Formula; Space group; System; Theory; Remark; Result
La6Ni5MoS3O14; P21/c; -; ML-r2SCAN+U; -; estimated electronic band gap 1.03 eV
Ti3Te; Pm-3n; -; ML-DFT (r2SCAN); without LO-TO splitting; maximum zone-center phonon frequency (no LO-TO splitting) 273 cm⁻¹
CuGaCrAlO5; C2/m; (20-1) facet; ML-DFT (r2SCAN); -; surface energy γ 1.24 J m-2
Co2Sb3As; P21; -; ML-hybrid DFT (HSE06); -; estimated electronic band gap 0.00 eV
Pd8Zn6Ti4HfCa; P2221; (110) facet; ML-DFT (r2SCAN); -; surface energy γ 1.49 J m-2
Sn7TcMg8As16; P-4; -; ML-r2SCAN+rVV10; -; estimated electronic band gap 0.46 eV
Fm-3m CaS(100) on P4/mmm FePt(101); -; -; ML-r2SCAN+rVV10; this method failed a lab check; interfacial work of separation 1.30 J m-2
CoSr2NaH6; R3m; -; ML-DFT (r2SCAN); -; estimated electronic band gap 1.09 eV
Al0.8125Ga0.1875As0.6875P0.3125/AlAs0.6875P0.3125 heterojunction, coherently strained to (001)-oriented Al0.8125Ga0.1875As; -; -; ML-HSE06 with spin–orbit coupling; this method failed a lab check; valence band offset (Al0.8125Ga0.1875As0.6875P0.3125 relative to AlAs0.6875P0.3125) 0.11 eV
As solute in hcp Co at 600 K; -; -; ML-DFT (r2SCAN); -; grain boundary segregation free energy -0.50 eV
RaB2O4; R-3; -; ML-hybrid DFT (HSE06); -; estimated electronic band gap 5.85 eV
a-Co–Fe–B (31 at.% Co, 29 at.% Fe and 40 at.% B); -; -; ML-DFT (r2SCAN); a learned potential made the glass; mass density ρm 7.31 g/cm³
Sr2Pd2N7; Fd-3m; (111) surface; ML-RPBE; -; RPBE ΔE_ads(*H) -0.70 eV
monolayer HfSe2 on V(110); -; -; ML-r2SCAN+rVV10; -; unrelaxed W_sep 2.11 J m-2
Mg3Be2F10; C2/m; -; ML-DFT (r2SCAN); -; isotopically pure average lattice thermal conductivity at room temperature (r2SCAN, BTE) 5.7 W m-1 K-1
amorphous Ta27As15Ag58; -; -; ML-r2SCAN+rVV10; a learned potential made the glass; mass density ρm 11.14 g/cm³
LiAgPuO4; Imma; -; ML-DD-r2SCANH with spin-orbit coupling; -; estimated electronic band gap 2.09 eV
corundum-structured In2O3(01−12)/Ir(111) interface; -; -; ML-r2SCAN+rVV10 with HSE06 band edges; -; electron injection barrier 0.17 eV
ZrSe2 monolayer on a Td-WTe2 electrode; -; -; ML-r2SCAN+rVV10 with HSE06 band edges; this method failed a lab check; electron injection barrier 0.22 eV
Sc3In/GaAs(100); -; -; ML-DFT (r2SCAN); -; energy per unit interface area -1.63 J m-2
Im-3m Mo(111) on Immm Sr2PdO3(001); -; -; ML-r2SCAN+rVV10 with HSE06 band edges; this method failed a lab check; electron injection barrier 0.44 eV
SnS monolayer on a Td-MoTe2 electrode; -; -; ML-r2SCAN+rVV10; -; unrelaxed W_sep 0.33 J m-2
In4Sn2Se19O; Pca21; -; ML-r2SCAN+rVV10; -; B0 22.1 GPa
FeHfGe2; Pbam; -; ML-DFT (r2SCAN); -; plasma frequency 1.99 eV